compound & space group & functional & electronic part of the relative permittivity (ε$_{el}$) \\
\hline
monoclinic SrTi$_2$Al$_4$O$_{11}$ & C2/m & ML-r2SCAN & 3.5 \\